| compound | space group | system | method | remark | result |
|---|---|---|---|---|---|
| Cd₂FeNbO₆ | P2₁/c, #14 | - | ML-HSE | - | predicted band-gap energy 3.42 eV |
| BaLaCuThS₅(011) surface | Fmmm, #69 | - | ML-r²SCAN | - | E_vac − E_VBM 5.27 eV |
| lanthanum orthotellurate (La₂TeO₆) | Pmn2₁, #31 | (010) surface, from the bulk band edges | ML-HSE | - | E_vac − E_VBM 7.28 eV |
| HgRe₂O₈ | P3̄, #147 | - | ML-r²SCAN | - | static dielectric constant ε_0 6.49 |
| BaAuBi | P63/mmc | neutral Bi vacancy, Bi-rich | ML-r2SCAN+rVV10 | - | energy of formation 2.56 eV |
| amorphous germanium-silicon-antimony-tellurium (9 at.% Ge, 8 at.% Si, 32 at.% Sb and 51 at.% Te) | - | - | ML-r2SCAN+D3 | a learned potential made the glass | energy of formation 0.04 eV/atom |
| Ni₄Sn₃Ge₆PbO₂₃ | P1, #1 | absolute temperature 300 K | ML-r2SCAN+U | - | lattice thermal conductivity κ_pure of isotopically pure material 2.62 W m-1 K-1 |
| β-Al0.5In0.25Ga1.25O3/β-Al1.25In0.5Ga0.25O3 on β-In0.25Ga1.75O3(010) | - | - | an ML model of a dielectric-dependent hybrid with spin–orbit coupling | this method failed a lab check | CBM of β-Al₁.₂₅In₀.₅Ga₀.₂₅O₃ relative to β-Al₀.₅In₀.₂₅Ga₁.₂₅O₃ 0.22 eV |
| NaVWO₆ | Cc, #9 | - | ML-r²SCAN | - | average electron effective mass 4.3 m_0 |
| monolayer WS2 on Bi(01-12) | - | - | ML-r2SCAN+rVV10 with HSE06 band edges | this method failed a lab check | n-type Schottky barrier 0.52 eV |
| Ir₂Si/Cd₂SeTe(001) Schottky contact | - | - | ML-r²SCAN | - | interface energy 1.19 J/m2 |
| a-SiO₂/a-HfO₂ interface with Bi–La oxide interlayer (cation ratio 50:50) | - | - | ML-r²SCAN | a learned potential made the glass; this method failed a lab check; the HfO2 is largely crystalline | threshold voltage shift -0.713 V |
| LaSbP₂ | Cm, #8 | - | ML-r²SCAN | - | predicted band-gap energy 0.00 eV |
| cubic manganese(II) oxide (100) deposited on monoclinic Ga₄GeO₈(201̄) | - | - | ML-r2SCAN+rVV10 | this method failed a lab check | W_sep 0.74 J/m2 |
| K2CoBr5 | I4mm | - | ML-r2SCAN+rVV10 | - | average electron effective mass 6.3 m_0 |
| cubic lutetium monosulfide (100) deposited on perovskite calcium stannate (100) | - | - | ML-r2SCAN+rVV10 with HSE06 band edges | this method failed a lab check | n-type Schottky barrier -0.13 eV |
| Cu₂CdGeTe₂S₂ | C2, #5 | substitutional N on the Te site, at the allowed chemical potentials that minimize its formation energy | ML-r2SCAN with HSE06 band edges | further charges may be stable | midgap formation energy 2.74 eV |
| trigonal titanium disulfide (0001)/orthorhombic tantalum(V) nitride (110) heterojunction | - | - | ML-r2SCAN+rVV10 with HSE06 band edges | - | VBM of TiS₂ relative to Ta₃N₅ 0.24 eV |
| BaV₂Se₂F₈ | P622, #177 | - | ML-HSE | - | ΔE_f -2.81 eV/atom |
| dihafnium silicide (Hf₂Si) | Fddd, #70 | - | ML-r²SCAN | - | shear modulus of elasticity 108 GPa |
| Ti6Nb11Fe3Cu7 | P42/mnm | - | ML-r²SCAN | - | plasma energy ħω_p 2.32 eV |
| CaNiSn | P-6m2 | - | ML-GGA-PBEsol | - | shear modulus of elasticity 24.1 GPa |
| yttrium(0001) coating on lithium niobate (112̄0) (lithium niobate type) | - | - | ML-r2SCAN+rVV10 with HSE06 band edges | - | n-type Schottky barrier 0.62 eV |
| palladium(111) coating on Si-terminated titanium silicon carbide (0001) (312 MAX type) | - | - | ML-r2SCAN+rVV10 | this method failed a lab check | W_sep 4.52 J/m2 |
| Mg₂SnS₄ | I4̄2m, #121 | - | ML-HSE06+D3 | - | predicted band-gap energy 3.59 eV |
| Ba₂CaTeO₆ | P2₁/c, #14 | neutral vacancy on the O sublattice, O-rich | ML-r²SCAN | - | energy of formation 3.99 eV |
| Ba₂YKS₆ | P2₁/c, #14 | - | ML-r2SCAN+rVV10 | - | average electron effective mass 0.70 m_0 |
| erbium/AlGaSb₂(110) Schottky contact | - | - | ML-r²SCAN | - | interface energy -2.05 J/m2 |
| a-SiO₂/a-HfO₂ interface with Ra–Rb oxide interlayer (cation ratio 75:25) | - | - | ML-r²SCAN | a learned potential made the glass; this method failed a lab check; the HfO2 is largely crystalline | threshold voltage shift -1.473 V |
| YSbO₃ | Pnma, #62 | - | ML-PBE0 | without LO-TO splitting | maximum zone-center phonon frequency (no LO-TO splitting) 658 1/cm |
| cadmium(0001) coating on Sr-terminated strontium hafnate (010) (orthorhombic perovskite type) | - | - | ML-r2SCAN+rVV10 with HSE06 band edges | - | n-type Schottky barrier 2.66 eV |
| SrAuZn₂Sn | Imm2, #44 | - | ML-r²SCAN | - | predicted band-gap energy 0.00 eV |